ML-r²SCAN+rVV10 with HSE06 band edges predicts that S(i) in Zn4S3Se (No. 215) (remark: further charges may be stable) has a trap level E_t − E_v (+/0) of 0.49 eV.

ML-r²SCAN with HSE06 band edges predicts that W(Ta) in InTaO4 (No. 13) (remark: further charges may be stable) has a trap level E_t − E_v (+/0) of 4.02 eV.

ML-hybrid DFT (HSE06) gives N(O) in Ag2SO3 (No. 14) (remark: further charges may be stable) a trap level E_t − E_v (+/0) of 0.29 eV.

ML-r²SCAN with HSE06 band edges gives Sc(Ca) in Ca3WO6 (No. 148) (remark: further charges may be stable) a trap level E_t − E_v (+/0) of 3.88 eV.

ML-DD-RSH-CAM gives F(S) in Sr2Mg3S5 (No. 58) (remark: further charges may be stable) a trap level E_t − E_v (+/0) of 3.97 eV.

ML-DD-RSH-CAM predicts that Sc(i) in ScOF (No. 59) (remark: further charges may be stable) has a trap level E_t − E_v (+/0) of 7.34 eV.

ML-r²SCAN with HSE06 band edges predicts that In(i) in GaInP2 (No. 160) (remark: further charges may be stable) has a trap level E_t − E_v (+/0) of 1.55 eV.

ML-hybrid DFT (HSE06) gives C(O) in AgCu3O2 (No. 166) (remark: further charges may be stable) a trap level E_t − E_v (+/0) of 0.44 eV.

ML-r²SCAN+rVV10 with HSE06 band edges gives N on Si's site in Ag2MgSiTe4 (I-42m) (remark: further charges may be stable) a trap level E_t − E_v (+/0) of 0.33 eV.

ML-hybrid DFT (HSE06) gives Cl(O) in RuTa2O7 (No. 47) (remark: further charges may be stable) a trap level E_t − E_v (+/0) of 1.58 eV.

ML-hybrid DFT (HSE06) gives Cl(O) in Ta9VO25 (No. 82) (remark: further charges may be stable) a trap level E_t − E_v (+/0) of 2.71 eV.

ML-r²SCAN with HSE06 band edges predicts that F(O) in HfZrO4 (No. 2) (remark: further charges may be stable) has a trap level E_t − E_v (+/0) of 4.96 eV.